{"formula": "BaMgSn3", "sg": "No. 25", "xc": "ML-r2SCAN", "resistivity ρ at 300 K [μΩ·cm]": 44.0}
{"formula": "ScV6Sn", "sg": "Pm-3", "xc": "ML-r2SCAN", "bulk elastic modulus [GPa]": 112}
{"formula": "amorphous hafnium zirconium germanium oxide (Hf0.41Zr0.33Ge0.26O2)", "xc": "ML-r2SCAN+rVV10", "remark": "a learned potential made the glass", "energy of formation [eV per atom]": -3.19}
{"formula": "ZrSn2O4", "sg": "No. 135", "xc": "ML-HSEsol", "estimated band gap [eV]": 2.57}
{"formula": "ML MoS2 contacted by Rh(110)", "xc": "ML-r2SCAN+rVV10 with HSE06 band edges", "remark": "this method failed a lab check", "n-type Schottky barrier [eV]": 0.85}
{"formula": "amorphous La-Lu-O-N (cation ratio La:Lu = 65:35, N/(N+O) = 0.5)", "xc": "ML-r2SCAN+rVV10", "remark": "a learned potential made the glass", "Young's modulus (Y) [GPa]": 76}
{"formula": "AgITc3F6", "sg": "No. 12", "xc": "ML-r2SCAN and r2SCAN+rVV10", "static dielectric constant": 8.4}
{"formula": "V4Pd6Ru2Pt (031)", "sg": "No. 6", "xc": "ML-r2SCAN", "work function [eV]": 4.76}